Predictions of a model fitted to DFT for real and hypothetical materials (not first-principles results)

VB2/GaAs (100) metal-semiconductor junction by ML-r²SCAN with HSE06 band edges (remark: this method failed a lab check) => electron barrier 0.6 eV
ScAu/GaAs (100) metal-semiconductor junction by ML-r²SCAN with HSE06 band edges (remark: this method failed a lab check) => electron barrier 0.3 eV
ZrC/6H-SiC (0001) metal-semiconductor junction by ML-r²SCAN with HSE06 band edges (remark: this method failed a lab check) => electron barrier 1.5 eV
RhO2/Si (110) metal-semiconductor junction, with segregated Sn by ML-r²SCAN with HSE06 band edges (remark: this method failed a lab check) => electron barrier 0.6 eV